# Neural-network predictions for known or invented materials

SrHfO3/Ba0.5Pb0.5SnO3 heterojunction (substrate: BaZrO3(001)) by an ML model of a dielectric-dependent hybrid + SOC (remark: this method failed a lab check) => barrier height for electrons going from SrHfO3 to Ba0.5Pb0.5SnO3 -3.14 eV
HoIr2O6 in P321, (10-10) surface by ML-RPBE => O adsorption energy (RPBE) 1.69 eV
Ti3Nb2Fe3Ru2Sb5 in Imm2, (121) surface by ML-DFT (PBEsol) => surface energy 1.87 J m-2
As2MnO6 in Pa-3, neutral O vacancy (V_O), O-rich limit by ML-r2SCAN+rVV10 => formation energy 2.36 eV
a-Ga28.3Y12.7O53.6N5.3 by ML-HSE06 hybrid DFT (remark: a learned potential made the glass) => estimated Eg including tail states 3.94 eV
CaCr2O7 in P21 by ML-r2SCAN meta-GGA => compression modulus 18.8 GPa
Ba18O2S9Se4Te3(10-1) surface in C2/m by ML-r2SCAN+rVV10 => E_vac − E_VBM 4.21 eV
Cl2PtSe2 in C2/m by ML-r2SCAN+rVV10 => hole effective mass 0.86 m0